Estimates, from a fitted model

# ML-estimated work function [eV]
La0.63Ca0.37B6 | 2.7
La<sub>0.74</sub>Sr<sub>0.26</sub>Ga<sub>6</sub> | 4.0
GdNa2As2 | 2.8
Ru0.9Rh0.1 | 5.1
Eu<sub>2</sub>Mn<sub>8</sub>Al<sub>16</sub>V<sub>3</sub> | 4.2
Pt<sub>2</sub>Ge | 5.1
Tb<sub>0.25</sub>Dy<sub>0.75</sub> | 3.1
Ge<sub>2</sub>Al<sub>2</sub>Te<sub>5</sub> | 4.9